Surrogate-model predictions

* Ta5Si3(110) with a Nb5Si3(110) overlayer: surrogate r2SCAN+rVV10 work of separation (WoS) 6 J/m²
* Os(0001)/Hf-terminated HfB2(0001): surrogate r2SCAN+rVV10 (remark: this method has passed no lab check, and failed one on pairs that react) interfacial cleavage energy 5.9 J/m²
* YGe3(001) with a HfB2(10-11) overlayer: surrogate r2SCAN+rVV10 work of separation (WoS) 2.4 J/m²
* Sr2Nb2O7(010) with a TiAl3(001) overlayer: surrogate r2SCAN+rVV10 (remark: this method failed a lab check: work of separation) work of separation (WoS) 1.6 J/m²
* Ti3AlC2(0001) with a Pd(100) overlayer: surrogate r2SCAN+rVV10 work of separation (WoS) 5.8 J/m²
* Zr3AlN(021) with a TaSe3(10-2) overlayer: surrogate r2SCAN+rVV10 work of separation (WoS) 2.5 J/m²
* LaSF(001) with a CoSi2(110) overlayer: surrogate r2SCAN+rVV10 (remark: this method failed a lab check: work of separation) work of separation (WoS) 1.1 J/m²
* Ag(111) with a VRh3(100) overlayer: surrogate r2SCAN+rVV10 work of separation (WoS) 3.2 J/m²
* BaSe3(100) with a La2O2S(0001) overlayer: surrogate r2SCAN+rVV10 work of separation (WoS) 1 J/m²
* P-3m1 Sc2C(0001) on P63/mmc Lu(10-11): surrogate r2SCAN+rVV10 work of separation (WoS) 2.3 J/m²
* CaCl2(110) with a Sr2ZnN2(001) overlayer: surrogate r2SCAN+rVV10 work of separation (WoS) 0.4 J/m²
* ZnSe(110) with an YPd3(111) overlayer: surrogate r2SCAN+rVV10 (remark: this method failed a lab check: work of separation) work of separation (WoS) 1.4 J/m²
* Ta(100) with a Be(10-11) overlayer: surrogate r2SCAN+rVV10 work of separation (WoS) 4 J/m²
* Sr3Ti2O7(001) with a Pd20Te7(01-12) overlayer: surrogate r2SCAN+rVV10 (remark: this method failed a lab check: work of separation) work of separation (WoS) 0.9 J/m²
* Pnma SrCaGe(100) on R-3m KNdTe2(10-14): surrogate r2SCAN+rVV10 work of separation (WoS) 0.7 J/m²
* P21/m HfTe3(001) on Immm V3B4(001): surrogate r2SCAN+rVV10 work of separation (WoS) 2.2 J/m²